These calculated values have been blurred a little, so none is exact

| compound | symmetry | case | functional | remark | result |
|---|---|---|---|---|---|
| rock-salt MgO | - | F on O's site next to N on O's site | approximate HSE06 | F_O–N_O(+4) may not be converged; N_O(+4) may not be converged | binding energy (Fermi level at the valence band's top) -0.8 eV |
| m-ZrO2 | - | extra F atom between lattice sites paired with the Ga-on-Zr substitution at nearest-neighbour distance | approximate HSE06 | the host may rearrange around F_i(0); F_i can rearrange into a lower defect | neutral complex dissociation energy 1.94 eV |
| α-quartz SiO2 | - | arsenic replacing a silicon atom paired with a fluorine atom at an interstitial site | approximate HSE06 | F_i can rearrange into a lower defect | stabilization energy of the pair in As_Si(+1) + F_i(0) → As_Si–F_i(+1) -0.22 eV |
| 2H-MoS2 | - | substitutional oxygen on the sulfur sublattice paired with phosphorus on the sulfur site | approximate HSE06 | - | equilibrium binding energy at the conduction band's bottom -0.42 eV |
| h-BN | P63/mmc | Al-on-B substitution and substitutional Mg on the B site on neighbouring sites | approximate HSE06 | Al_B–Mg_B(+1) has rearranged away from the named sites | binding energy for Al_B(0) + Mg_B(+1) → Al_B–Mg_B(+1) 0.85 eV |
| 4H-SiC | - | substitutional B on the Si sublattice next to a vacant C site | approximate HSE06 | - | binding energy in the neutral charge state 3.18 eV |
| wurtzite AlN | - | Si at a site normally held by Al paired with Zn on the Al sublattice at nearest-neighbour distance | approximate HSE06 | - | binding energy (positive if they attract) (Si_Al(+1) + Zn_Al(-1) → Si_Al–Zn_Al(0)) 0.26 eV |
| HfZrO4 | Pc | Al on Hf's site next to Si on Hf's site, an ordered alloy | approximate HSE06 | the host may rearrange around Al_Hf–Si_Hf(+1) | energy lowering upon pairing, Al_Hf(0) + Si_Hf(+1) → Al_Hf–Si_Hf(+1) 0.13 eV |
| wurtzite ZnO | - | complex of one H atom in an interstitial position and F at a site normally held by O at nearest-neighbour separation | approximate HSE06 | F_O–H_i(+2) is lower with its parts further apart | binding energy (positive if they attract) (F_O(+1) + H_i(+1) → F_O–H_i(+2)) -0.56 eV |
| baddeleyite-type HfO2 | - | interstitial N atom in the first coordination shell of substitutional Ti on the Hf site | approximate HSE06 | Ti_Hf–N_i can rearrange into a lower defect; N_i can rearrange into a lower defect | energy lowering upon pairing, Ti_Hf(0) + N_i(+3) → Ti_Hf–N_i(+3) 1.2 eV |
| wurtzite GaN | - | one F atom in an interstitial position and Mn occupying one Ga site on neighbouring sites | approximate HSE06 | Mn_Ga–F_i can rearrange into a lower defect; F_i can rearrange into a lower defect | binding energy (positive if they attract) (between neutral defects) 1.19 eV |
| α-Al2O3 | - | interstitial H directly beside Ge at a site normally held by Al | approximate HSE06 | - | binding energy (positive if they attract) (Ge_Al(-1) + H_i(-1) → Ge_Al–H_i(-2)) 1.13 eV |